1. HPbAlO4 in Imma, No. 74, (110) surface: ML-r2SCAN+rVV10 valence band maximum below the vacuum level 6.8 eV
2. Ac2O2Te in P-3m1, No. 164, (0001) surface: ML-r2SCAN valence band maximum below the vacuum level 3.8 eV